These calculated values have been blurred a little, so none is exact

approximate HSE06 hybrid DFT predicts that a nearest-neighbor C_Si–Zr_Si pair in α-quartz silicon(IV) oxide (remark: C_Si–Zr_Si(-2) has rearranged away from the named sites; the host may rearrange around C_Si–Zr_Si(-2); some electrons of C_Si(-2) may be the host's own; the host may rearrange around C_Si(-2)) has a binding energy for C_Si^-2 + Zr_Si^0 -> (C_Si–Zr_Si)^-2 (energy released on pairing) of 2.91 eV.

approximate r2SCAN meta-GGA gives the In–vacancy pair moving on the Ti sublattice in rock-salt titanium(IV) carbide (space group No. 225) (remark: The search reached its limit of time before it had tried every likely hop, so a lower path is likelier than usual; The C atoms round a vacancy of Ti can bond to each other in many ways, of which a search meets only some) an E_mig for 3D diffusion of 5.9 eV.